{"formula": "CaRh₂GaSi", "sg": "I4mm, No. 107", "xc": "ML-r2SCAN", "formation energy [eV per atom]": -0.93}
{"formula": "TiAl (101)/WO₃ (001) interface", "xc": "ML-r2SCAN+rVV10 with HSE06 band edges", "ΦBn [eV]": -0.02}
{"formula": "Zr₂Ti₅Co₂Zn", "sg": "P4/mbm, No. 127", "xc": "ML-r2SCAN", "estimated VBM–CBM gap [eV]": 0.00}
{"formula": "amorphous SiO₂–HfO₂ dielectric stack incorporating a layer of P–B–O with cation fractions of 75% P and 25% B", "xc": "ML-r2SCAN", "remark": "a learned potential made the glass; this method failed a lab check; the HfO2 is largely crystalline", "change in threshold voltage [V]": -0.428}
{"formula": "tetragonal Ga₂AsP (112) [zincblende (110)] grown on zinc-blende AlSb (111)B", "xc": "ML-r2SCAN+rVV10 with HSE06 band edges", "VBM of Ga₂AsP relative to AlSb [eV]": -0.18}
{"formula": "Au2AlP3S12", "sg": "P-42m", "case": "at 300 K", "xc": "ML-r2SCAN", "κL (isotopically pure) [W/mK]": 1.11}
{"formula": "SrZnAsF", "sg": "R3̄m, No. 166", "case": "Sr interstitial (Srᵢ)", "xc": "ML-HSE06", "remark": "further charges may be stable", "trap level Et − Ev (0/-) [eV]": 1.58}
{"formula": "(010)-oriented SrNd₂Cu₄P₂O₁₄ surface", "sg": "P1̄, No. 2", "case": "from the bulk band edges", "xc": "ML-r2SCAN+U", "remark": "4f levels left out", "ionization potential (IP) [eV]": 6.26}
{"formula": "amorphous Si49Ba38Sr13 oxide", "xc": "ML-r2SCAN with HSE06's shift", "remark": "a learned potential made the glass; this method failed a lab check", "estimated optical band gap (Tauc) [eV]": 5.80}
{"formula": "CaPtIn", "sg": "P-62m", "case": "(10-11) surface", "xc": "ML-r2SCAN", "E_surf [J/m^2]": 0.96}
{"formula": "YSb/c-BN (110) Schottky contact", "xc": "ML-r2SCAN with HSE06 band edges", "remark": "this method failed a lab check", "ΦBn [eV]": 2.52}
{"formula": "CuScSnS₄", "sg": "Imma, No. 74", "xc": "ML-r2SCAN", "estimated VBM–CBM gap [eV]": 0.23}